The numbers that follow are not calculations or measurements: all are machine-learned estimates of what the specified method would give. Some random noise has been added.

The short answer is that the surrogate DFT-r2SCAN relaxed work of separation (cost per unit area of detaching the film, with the impurity on the more favourable face) for Cu(111)/SrF2(110) with 7.5 atoms/nm² of N between film and substrate (remark: not checked against measurements) is about 0.2 J/m^2.
Surrogate DFT-HSE06 binding energy E$_b$ (neutral defects, energy released on pairing) for the complex formed by a W-on-In substitution and a Zr-on-In substitution in GaInO$_4$Zn (P2/m, an ordered alloy): -0.6 eV.
The surrogate DFT-HSE06 value of the pair binding energy for neutral defects (> 0 is attractive) for a gold–zirconium defect pair (Au_Si–Zr_Si) in Si is 1.2 eV.
The surrogate DFT-r2SCAN number for the interfacial segregation energy of Mg at a site normally held by Si located at the Si(001)/PdGa boundary (remark: an idealized interface) is -3.1 eV.
Note that the surrogate DFT-r2SCAN dopant segregation energy (best interface site relative to the semiconductor interior, negative if the interface is preferred) for interstitial Cu located at the Si(001)/ZrIr2 boundary (remark: an idealized interface) is -1.4 eV.
For a system consisting of an interface holding an amount of N equivalent to 1.00 ML between Mo(110) and Ni2Si(100) (remark: not checked against measurements), the surrogate DFT-r2SCAN relaxed interfacial work of separation is about 1.0 J/m^2.
The surrogate DFT-r2SCAN best-site segregation energy (interface minus semiconductor interior) for one Nb atom in an interstitial position located at the Si(001)/ZrGe2 (C49) boundary (remark: an idealized interface) is about -1.56 eV.
Density functional theory with surrogate DFT-HSE06 puts the E$_{bind}$ (neutral defects, positive means attraction) for a Ga$_\text{Sr}$-Pd$_\text{i}$ pair in antiferrodistortive strontium titanium trioxide at 3.2 eV.
The surrogate DFT-HSE06 value of the Eb (neutral pair from neutral constituents, positive = bound) for the Hf–Li complex (Hf_Cd–Li_i) in zincblende CdTe (F-43m) is about 0.04 eV.
Checked the surrogate DFT-HSE06 binding energy (positive if they attract) (between neutral defects) for Re on W's site next to Te on S's site in 2H-WS2 (P63/mmc) and got -0.17 eV.
Method: surrogate DFT-HSE06; property: binding energy of the complex for neutral pair from neutral constituents (isolated defects minus complex); structure: the complex formed by a H interstitial and a Na interstitial in AlN (aluminum nitride); value: about 2.1 eV.
This section concerns Ti2N(111) coated with W(110), with Mn at 1/2 monolayer coverage at the boundary (remark: not checked against measurements), whose impurity-modified work of separation in surrogate DFT-r2SCAN is about 3.7 J/m^2.
The surrogate DFT-HSE06 number for the binding energy for neutral defects (positive = bound) of the complex formed by a Nb substitutional on Si and a Ge monovacancy in zinc-blende Si₀.₅Ge₀.₅ (F4̄3m, ordered alloy) is 2.8 eV.
